According to ML-r2SCAN+rVV10, Bi14Te13O8 (space group R-3, #148) (remark: without LO-TO splitting) has a highest Γ-point phonon frequency of 496 cm^-1.

At the ML-r2SCAN level, BiCo2VO6 (space group Pnma, #62) (remark: without LO-TO splitting) shows a highest Γ-point phonon frequency of 866 cm^-1.

According to ML-r2SCAN+rVV10, W(ClO3)(OH) (space group Pnma) (remark: without LO-TO splitting) has a highest Γ-point phonon frequency of 3649 cm^-1.

According to ML-r2SCAN+rVV10, MgZnTe2 (space group Pmn21, #31) (remark: without LO-TO splitting) has a highest Γ-point phonon frequency of 275 cm^-1.

At the ML-r2SCAN level, BaSi(BO3)2 (space group R-3) (remark: without LO-TO splitting) shows a highest Γ-point phonon frequency of 1285 cm^-1.

According to ML-r2SCAN, RaAlSi5O2N7 (space group P1, #1) (remark: without LO-TO splitting) has a highest Γ-point phonon frequency of 1121 cm^-1.

According to ML-PBE0, In2MoO6 (space group P321, #150) (remark: without LO-TO splitting) has a highest Γ-point phonon frequency of 836 cm^-1.

According to ML-r2SCAN+U, BaZn2MnF8 (space group I-4, #82) (remark: without LO-TO splitting) has a highest Γ-point phonon frequency of 476 cm^-1.

At the ML-r2SCAN level, Sb2Si2O7 (space group P-1, #2) (remark: without LO-TO splitting) shows a highest Γ-point phonon frequency of 1118 cm^-1.

At the ML-r2SCAN level, Sr2Co5B4 (space group Fmmm, #69) (remark: without LO-TO splitting) shows a highest Γ-point phonon frequency of 683 cm^-1.

According to ML-r2SCAN+U, Ba3Fe3Ge2NbO14 (space group R-3m, #166) (remark: without LO-TO splitting) has a highest Γ-point phonon frequency of 863 cm^-1.

According to ML-r2SCAN, NaMo2Rh3O11 (space group P212121, #19) (remark: without LO-TO splitting) has a highest Γ-point phonon frequency of 861 cm^-1.

At the ML-r2SCAN level, LiLaMo2O8 (space group Imm2, #44) (remark: without LO-TO splitting) shows a highest Γ-point phonon frequency of 932 cm^-1.

According to ML-r2SCAN, Bi3O5 (space group P-1) (remark: without LO-TO splitting) has a highest Γ-point phonon frequency of 632 cm^-1.

At the ML-r2SCAN level, NiPdS3 (space group P-1, #2) (remark: without LO-TO splitting) shows a highest Γ-point phonon frequency of 405 cm^-1.

At the ML-r2SCAN+rVV10 level, BaScSe3 (space group C2/m, #12) (remark: without LO-TO splitting) shows a highest Γ-point phonon frequency of 296 cm^-1.

According to ML-r2SCAN+U, Ba3Fe3SbSr2O14 (space group P321) (remark: without LO-TO splitting) has a highest Γ-point phonon frequency of 743 cm^-1.

According to ML-r2SCAN, RbPO3 (space group Cmcm) (remark: without LO-TO splitting) has a highest Γ-point phonon frequency of 1281 cm^-1.

At the ML-HSEsol level, Ca2TaCu3As4 (space group P-42m, #111) (remark: without LO-TO splitting) shows a highest Γ-point phonon frequency of 280 cm^-1.

At the ML-r2SCAN+U level, Ra2GeF8 (space group C2/m, #12) (remark: without LO-TO splitting) shows a highest Γ-point phonon frequency of 625 cm^-1.

At the ML-r2SCAN level, Ca2Zr5Pb3S15 (space group I-4, #82) (remark: without LO-TO splitting) shows a highest Γ-point phonon frequency of 357 cm^-1.

At the ML-r2SCAN+rVV10 level, YCO3 (space group R-3m, #166) (remark: without LO-TO splitting) shows a highest Γ-point phonon frequency of 1551 cm^-1.

According to ML-r2SCAN, Ba3SrLa4Sc4Ti4O24 (space group P21/c) (remark: without LO-TO splitting) has a highest Γ-point phonon frequency of 786 cm^-1.

At the ML-r2SCAN level, Cr30Fe5Co3Te2 (space group P4/mmm) (remark: without LO-TO splitting) shows a highest Γ-point phonon frequency of 327 cm^-1.